# Output of a DFT surrogate for possibly hypothetical materials

Zr4Mn3Ni4Pt6 (space group P-43m)
functional: ML-r²SCAN
ρ0 × λ: 25.7 ×10⁻¹⁶ Ω m²

Sc2MoY (space group P4mm)
functional: ML-r²SCAN
ρ0 × λ: 21.7 ×10⁻¹⁶ Ω m²

Au2Ag3Al5 (space group Ibam)
functional: ML-r²SCAN
ρ0 × λ: 17.0 ×10⁻¹⁶ Ω m²

LaNiThS3 (space group P21/m)
functional: ML-r²SCAN
ρ0 × λ: 84 ×10⁻¹⁶ Ω m²

Th6GeCl15 (space group Im-3m)
functional: ML-r2SCAN+rVV10
ρ0 × λ: 62.5 ×10⁻¹⁶ Ω m²

HgBiMn2O6 (space group P4/mmm)
functional: ML-r2SCAN+U
ρ0 × λ: 25.7 ×10⁻¹⁶ Ω m²

LaVSi (space group P3m1)
functional: ML-r²SCAN
ρ0 × λ: 28.1 ×10⁻¹⁶ Ω m²

MnInZrTe3 (space group Cmcm)
functional: ML-r2SCAN+rVV10
ρ0 × λ: 46.7 ×10⁻¹⁶ Ω m²

Y3Ge5 (space group P4/nbm)
functional: ML-r²SCAN
ρ0 × λ: 25.0 ×10⁻¹⁶ Ω m²

SrCu2Al (space group Pmmn)
functional: ML-r²SCAN
ρ0 × λ: 16.3 ×10⁻¹⁶ Ω m²

BaSr6Cu2 (space group C2/m)
functional: ML-r²SCAN
ρ0 × λ: 35.5 ×10⁻¹⁶ Ω m²

SbRuGa (space group P63/mmc)
functional: ML-r²SCAN
ρ0 × λ: 12.6 ×10⁻¹⁶ Ω m²